Estimates, from a fitted model

For each compound: ML-estimated linear thermal expansion coefficient [10⁻⁶/K]; ML-estimated compression modulus [GPa]
LiFe2BiO5, 10.7 100
HMn₄O₁₀Zn, 8.5 120
Ce₃Sn₂Zn₁₀, 17.2 71
Pr₁.₇Sb₀.₃Ir₂O₇, 7.5 180
La0.95Sr0.05, 8.6 26
GaSb2Y, 13.2 68
Se₅Ti₃, 16.0 58
CdO₅SiZr, 6.0 130
LiMn₂NbO₉Si, 8.5 100
CHfInZr, 7.9 140
O₈SnZr₃, 6.2 190
Sn2Pr, 15.1 57
Pb₀.₉₁Cd₀.₀₉Te, 20.5 41
Fe₂O₈PbSi₂, 6.5 90
Bi₀.₅Pb₀.₅, 22.7 41
Al₂CeSi₂, 11.2 79